A machine-learned model estimated all of the following values to approximate the stated functional; they are not calculations or measurements. Some random noise has been added.

For an extra Nb atom between lattice sites at the buried interface of RhSb (relaxed from COD 9009911)-covered Si(001) (remark: an idealized interface), the dopant segregation energy (best interface site relative to the semiconductor interior, negative if the interface is preferred) expected from surrogate r2SCAN is -2.20 eV.
Modelling Ga on the Ge sublattice placed at the TiSi2-on-Ge(001) interface (remark: an idealized interface) with surrogate r2SCAN, one finds that the interface segregation energy is -0.6 eV.
In the surrogate r2SCAN description of an extra Pt atom between lattice sites at the plane of contact between LaSi and SiGe(001) (remark: an idealized interface), the interfacial segregation energy is -2.9 eV.
The short answer is that the surrogate r2SCAN energy of segregation (dopant at the optimal interface site minus dopant in the semiconductor) for Er on Si(110) with interstitial Zr at the interface (remark: an idealized interface) is -2.4 eV.
Surrogate r2SCAN segregation energy (negative when the best interface site is more stable than a site inside the semiconductor) for an extra Hf atom between lattice sites at the Pb/Si(001) interface (remark: an idealized interface): -1.6 eV.
The short answer is that the surrogate r2SCAN interface segregation energy (referenced to the dopant inside the semiconductor, negative if the best interface site attracts it) for a substitutional Be atom at the buried interface of Bi-covered Si(001) (remark: an idealized interface) is -1.62 eV.
This section concerns an extra Ru atom between lattice sites at the interface of Sc3Si5 on Ge(001) (remark: an idealized interface), whose bulk-to-interface transfer energy (dopant energy at the best interface site minus that in the semiconductor) in surrogate r2SCAN is about -3.4 eV.
For one Nb atom in an interstitial position at the interface that SiGe(001) forms with Hf2Si (remark: an idealized interface), we find the surrogate r2SCAN interface segregation energy (lowest-energy interface site minus semiconductor bulk site) to be -2.4 eV.
Surrogate r2SCAN predicts the dopant segregation energy for YPt2 on Ge(001) with one C atom in an interstitial position at the interface (remark: an idealized interface) to be -2.81 eV.
As for Zn at a site normally held by Si in the interfacial region of Mg/Si(111) (remark: an idealized interface), the segregation energy (dopant energy at the best interface site minus that inside the semiconductor) with surrogate r2SCAN comes out at -2.06 eV.
Surrogate r2SCAN solute segregation energy (energy with the dopant at its preferred interface site less that with it in the semiconductor) for the Na/Si(001) heterointerface hosting interstitial Ta (remark: an idealized interface): -1.5 eV.
Surrogate r2SCAN predicts the minimum segregation energy (interface minus semiconductor interior, at the most favourable site) for the Mn_i defect sitting between the SrSi film and the SiGe(110) surface (remark: an idealized interface) to be about -1.2 eV.
Q: What is the surrogate r2SCAN best-site segregation energy (interface minus semiconductor interior) for the YSe/SiGe(001) heterointerface hosting substitutional Zn on the Si site (remark: an idealized interface)? A: -0.65 eV.
Q: What is the surrogate r2SCAN dopant segregation energy (best interface site relative to the semiconductor interior, negative if the interface is preferred) for As at a site normally held by Si at the interface of Si(110) with an overlayer of Pd (remark: an idealized interface)? A: -0.8 eV.
